Neural-network predictions:

crystal	symmetry	case	method	remark	result
amorphous Sb oxynitride with 10% N	-	-	an ML model of a learned potential	-	mass density ρ$_{m}$ 4.91 g/cm3
Se-Sb-Ge-As glass (22 at.% Sb, 14 at.% Ge and 5 at.% As, balance Se)	-	-	ML-r2SCAN+rVV10	a learned potential made the glass	material density 4.77 g/cm3
Lu11Mn12In3Ga24Co	P63mc	-	ML-r²SCAN	-	plasma frequency ω$_{p}$ 1.74 eV
tetragonal lanthanum manganese oxide (La$_{5}$Mn$_{3}$O)	I4/mcm	(001) surface plane	ML-r²SCAN	-	surface energy γ 0.85 J/m^2
monoclinic praseodymium mercury oxide (Pr$_{2}$HgO$_{4}$)	C2/m	-	ML-r²SCAN	-	optical dielectric constant 4.35
amorphous Si94Hf6 oxynitride with 19% N	-	-	ML-r2SCAN with HSE06's shift	a learned potential made the glass; this method failed a lab check	predicted band gap energy by the Tauc method 5.25 eV
C impurity in Al at T = 650 K	-	-	ML-r²SCAN	-	free energy of grain boundary segregation -0.47 eV
RuTi on amorphous Al2O3 with 7 O/nm² between them	-	-	ML-r²SCAN	a learned potential made the glass; this method failed a lab check	effective workfunction Φ$_{eff}$ 4.45 eV
monoclinic SrTeMoPbS$_{3}$	C2	-	ML-r²SCAN	-	formation energy -1.07 eV atom⁻¹
Ge-Si-Zr-O glass (cation ratio Ge:Si:Zr = 62:27:11)	-	-	ML-r2SCAN+rVV10	a learned potential made the glass	material density 3.41 g/cm3
Sr2OS	P-1	-	ML-r2SCAN+rVV10	-	predicted band gap 3.10 eV
monoclinic zinc lithium oxide (ZnLiO$_{4}$)	P2/c	Zn vacancy hopping, ion charge: 2, path: the easiest	ML-r2SCAN on a learned potential's paths	-	barrier height for migration 1.04 eV
tetragonal yttrium tungsten ruthenium boride (Y$_{2}$WRu$_{5}$B$_{2}$)	P4/mbm	-	ML-r²SCAN	-	predicted band gap 0.00 eV
tetragonal HfTiMn$_{11}$V$_{2}$C$_{8}$	P4mm	-	ML-r²SCAN	-	modulus of rigidity (G) 115 GPa
trigonal Lu$_{8}$Fe$_{5}$S$_{11}$O$_{11}$	P31m	-	ML-r2SCAN0	without LO-TO splitting	top zone-centre optical mode 704 1/cm
CaRhSn3	I4mm	(104) surface	ML-r²SCAN	-	workfunction 3.99 eV